Within ML-r2SCAN+rVV10, amorphous BiGeOx (Bi:Ge = 58:42) (remark: a learned potential made the glass) is found to have a Young's modulus (Y) of 51 GPa.